Surrogate-model predictions

ML-predicted r²SCAN+rVV10 predicts that P63/mmc Al5C3N(0001) on R3m GeTe(11-20) has a work of separation of 0.5 J m⁻².
ML-predicted r²SCAN+rVV10 predicts that TiSi<sub>2</sub>(111) (Fddd) on an orthorhombic Ni<sub>2</sub>Ge(101) substrate has a work of separation of 3 J m⁻².
ML-predicted r²SCAN+rVV10 gives hexagonal Pr(0001) on a cubic Cs<sub>2</sub>TeBr<sub>6</sub>(111) substrate (remark: this method failed a lab check: work of separation) a work of separation of 1.6 J m⁻².
ML-predicted r²SCAN+rVV10 gives Pm-3m NbIr3(111) on P3221 SiO2(10-10) (remark: this method failed a lab check: work of separation) a work of separation of 3 J m⁻².
ML-predicted r²SCAN+rVV10 predicts that cubic LaH<sub>2</sub>(111) on a tetragonal MoSi<sub>2</sub>(110) substrate has a work of separation of 2.2 J m⁻².
ML-predicted r²SCAN+rVV10 predicts that cubic BaO(100) on a rhombohedral CuRhO<sub>2</sub>(01-12) substrate has a work of separation of 1.1 J m⁻².
ML-predicted r²SCAN+rVV10 predicts that CuAl2-type W<sub>2</sub>B(101) with a Mg(0001) overlayer (remark: this method has passed no lab check, and failed one on pairs that react) has a work of separation of 2.8 J m⁻².
ML-predicted r²SCAN+rVV10 gives cubic TaN(100) on a γ-AgI(100) substrate (remark: this method failed a lab check: work of separation) a work of separation of 0.6 J m⁻².
ML-predicted r²SCAN+rVV10 gives hexagonal NbB<sub>2</sub>(10-11) on an orthorhombic CaCl<sub>2</sub>(010) substrate (remark: this method failed a lab check: work of separation) a work of separation of 0.6 J m⁻².
ML-predicted r²SCAN+rVV10 predicts that cubic Ir(110) on a hexagonal WC(11-20) substrate has a work of separation of 5.8 J m⁻².
ML-predicted r²SCAN+rVV10 predicts that orthorhombic HfTe<sub>5</sub>(021) on a tetragonal Pd<sub>4</sub>Se(100) substrate has a work of separation of 1.9 J m⁻².
ML-predicted r²SCAN+rVV10 gives tetragonal WSi<sub>2</sub>(110) on a trigonal CaMg<sub>2</sub>As<sub>2</sub>(10-11) substrate (remark: this method failed a lab check: work of separation) a work of separation of 1.5 J m⁻².
ML-predicted r²SCAN+rVV10 predicts that bcc Nb(110) on a monoclinic Ni<sub>3</sub>Sn<sub>4</sub>(001) substrate has a work of separation of 3.3 J m⁻².
ML-predicted r²SCAN+rVV10 predicts that Pd-terminated delafossite-type PdCoO<sub>2</sub>(0001) with a W(110) overlayer (remark: this method has passed no lab check, and failed one on pairs that react) has a work of separation of 6 J m⁻².
ML-predicted r²SCAN+rVV10 predicts that Pm-3m LaPb3(111) on Cmcm BaZnOS(110) (remark: this method failed a lab check: work of separation) has a work of separation of 1.1 J m⁻².
ML-predicted r²SCAN+rVV10 gives CaCu5-type ThIr<sub>5</sub>(11-21) on an orthorhombic Nb<sub>2</sub>B<sub>3</sub>(010) substrate a work of separation of 5 J m⁻².
ML-predicted r²SCAN+rVV10 predicts that O-terminated delafossite-type PtCoO<sub>2</sub>(0001) with a CuPd(110) overlayer (remark: this method has passed no lab check, and failed one on pairs that react) has a work of separation of 2.8 J m⁻².
ML-predicted r²SCAN+rVV10 gives tetragonal MoSi<sub>2</sub>(101) on a stannite Ag<sub>2</sub>ZnSnS<sub>4</sub>(103) substrate (remark: this method failed a lab check: work of separation) a work of separation of 2 J m⁻².
ML-predicted r²SCAN+rVV10 gives P63/mcm Sc5Si3(10-10) on Pm-3m HoRh(110) a work of separation of 3 J m⁻².
ML-predicted r²SCAN+rVV10 gives BN(110) (zinc blende type) with a Hf(0001) overlayer (remark: this method failed its lab check) a work of separation of 2.8 J m⁻².
ML-predicted r²SCAN+rVV10 predicts that cubic ScS(100) on a cubic BeS(110) substrate (remark: this method failed a lab check: work of separation) has a work of separation of 0.4 J m⁻².
ML-predicted r²SCAN+rVV10 predicts that Pm-3m ScPd3(111) on Fm-3m PaAs(100) has a work of separation of 2.8 J m⁻².
ML-predicted r²SCAN+rVV10 predicts that fcc Ni(111) on a rhombohedral KLaS<sub>2</sub>(10-11) substrate (remark: this method failed a lab check: work of separation) has a work of separation of 1.4 J m⁻².
ML-predicted r²SCAN+rVV10 predicts that tetragonal AgInS<sub>2</sub>(110) on a tetragonal AlInP<sub>2</sub>(112) [zincblende (110)] substrate has a work of separation of 1.6 J m⁻².